# Machine-learning estimates for real and hypothetical materials

When LiVO(AsO4) [Pnma] is calculated with ML-hybrid DFT (HSE06), the predicted electronic band gap is 3.49 eV.

We ran ML-DD-RSH-CAM with spin-orbit coupling on monoclinic C8H18N4O3 [#15] and found that its predicted electronic band gap is 8.77 eV.

We ran ML-hybrid DFT (HSE06) on rhombohedral Ba2MgB6O12 [#148] and found that its predicted electronic band gap is 7.18 eV.

When CsScZr2N4 [P63/mmc] is calculated with ML-hybrid DFT (HSE06), the predicted electronic band gap is 1.83 eV.

We ran ML-hybrid DFT (HSE06) on CaZn6CoGe2Ir2 [I-4] and found that its predicted electronic band gap is 0.00 eV.

When NaZnP [P4/nmm] is calculated with ML-G0W0 with spin-orbit coupling, the predicted electronic band gap is 1.98 eV.

We ran ML-hybrid DFT (HSE06) on BaEu2(PO4)2 [R-3m] and found that its predicted electronic band gap is 3.63 eV.

We ran ML-hybrid DFT (HSE06) on hexagonal GeW3O6 [#193] and found that its predicted electronic band gap is 0.26 eV.